# Values estimated by a neural network for possibly hypothetical materials

Calculations on amorphous TiO2–La2O3–GeO2 (79.3 mol% TiO2, 8.7 mol% La2O3, 12 mol% GeO2) with ML-r2SCAN+rVV10 (remark: a learned potential made the glass) yield a per-atom formation energy of -3.23 eV/atom.
With ML-r2SCAN+rVV10, we obtain for amorphous Ge20Si13Te67 (at.%) (remark: a learned potential made the glass) a per-atom formation energy of 0.05 eV/atom.